* Am$_{10}$W$_{3}$O$_{24}$ (C2, No. 5): ML-r²SCAN frequency of the highest phonon mode 767 cm-1
* CoNi$_{2}$PdN (P4/mmm, No. 123): ML-r²SCAN imaginary part of the interband dielectric function at 0.75 eV 45.2
* amorphous Ge26Sb11Te42Se21: ML-r2SCAN+rVV10 (remark: a learned potential made the glass) average atomic coordination 2.7
* Ba$_{5}$In$_{4}$O$_{4}$Se$_{7}$ (Imm2, No. 44): ML-r2SCAN with spin–orbit coupling conduction band spin-splitting energy 0.0 meV
* Ta$_{3}$Ni$_{2}$Ir (Cmmm, No. 65): ML-r²SCAN imaginary part of the interband dielectric function at 1 eV 42.0
* Y6Ni2Ag (Immm): ML-r²SCAN E$_{coh}$ per atom 4.36 eV atom⁻¹
* U$_{3}$Mn$_{4}$Al$_{13}$Ru (P4/mmm, No. 123): ML-r²SCAN optical dielectric constant (real part, 633 nm) 1.4
* W$_{2}$Ga$_{5}$ (P4/mbm, No. 127): ML-r²SCAN C33 282 GPa
* NaBe(BH4)3 (R3): ML-r²SCAN electron Fröhlich coupling constant 5.3
* C$_{12}$H$_{22}$B$_{6}$O$_{10}$ (P-1, No. 2): ML-r2SCAN+rVV10 shifted to the HSE06 gap predicted E$_{onset}$ − E$_{g}$ 0.170 eV
* K$_{3}$ThSnF$_{9}$ (Cm, No. 8): ML-HSE linear birefringence 0.025
* Ca2LaPt3 (Cmmm): ML-r²SCAN imaginary part of the interband dielectric function at 5 eV 7.50
* RaAs$_{2}$Sb (C2/m, No. 12): ML-r2SCAN+rVV10 formation energy E$_{f}$ calculated with spin–orbit coupling (SOC) -0.72 eV atom⁻¹
* Al$_{4}$(AsO$_{4}$)$_{3}$(OH)$_{3}$ (C2/c, No. 15): ML-r2SCAN shifted to the HSE06 gap η$_{max}$ of an ideal 0.5 μm thick solar cell (direct transitions only) 0.0 %
* KZnBP$_{2}$S$_{8}$ (C2/c, No. 15): ML-r2SCAN shifted to the HSE06 gap static refractive index n(0) 2.14
* Ca$_{2}$SbWO$_{6}$ (P2$_{1}$/c, No. 14): ML-r2SCAN+U shifted to the HSE06 gap index of refraction at 589 nm 2.41